{"compound": "NiSi₂ on top of β-Ga₂O₃ (100)", "method": "ML-r2SCAN", "γ_int [J/m²]": 0.50}
{"compound": "Ti5Ge3 on N-terminated diamond(110)", "method": "ML-r2SCAN", "γ_int [J/m²]": 4.58}
{"compound": "VNi₃ on top of Ga₂AsP (001)", "method": "ML-r2SCAN", "γ_int [J/m²]": 0.79}
{"compound": "BePd on top of InAs (001)", "method": "ML-r2SCAN", "γ_int [J/m²]": 0.83}
{"compound": "TiTe on top of SiGe (001)", "method": "ML-r2SCAN", "γ_int [J/m²]": 0.62}
{"compound": "Ta₂Ni on top of c-BN (110)", "method": "ML-r2SCAN", "γ_int [J/m²]": 3.65}
{"compound": "Hf₅Sn₃ on top of SiGe (110)", "method": "ML-r2SCAN", "γ_int [J/m²]": 0.20}
{"compound": "Ti₂Ga₃ on top of GaN (0001̄)", "method": "ML-r2SCAN", "γ_int [J/m²]": 0.62}
{"compound": "Er₂Pt on top of GaN (0001̄)", "method": "ML-r2SCAN", "γ_int [J/m²]": -0.08}
{"compound": "WC on O-terminated diamond(111)", "method": "ML-r2SCAN", "γ_int [J/m²]": -2.44}
{"compound": "TiCu2Al on AlP(110)", "method": "ML-r2SCAN", "γ_int [J/m²]": 1.10}
{"compound": "ZrH on top of AlSb (110)", "method": "ML-r2SCAN", "γ_int [J/m²]": 0.32}
{"compound": "PdAs2 on AlGaAs2(110)", "method": "ML-r2SCAN", "γ_int [J/m²]": 0.98}
{"compound": "ScRh on top of H-terminated diamond (001)", "method": "ML-r2SCAN", "γ_int [J/m²]": 1.97}
{"compound": "Be₅Au on top of Ga₂AsP (110)", "method": "ML-r2SCAN", "γ_int [J/m²]": 1.04}
{"compound": "ScRu on top of F-terminated diamond (111)", "method": "ML-r2SCAN", "γ_int [J/m²]": -5.21}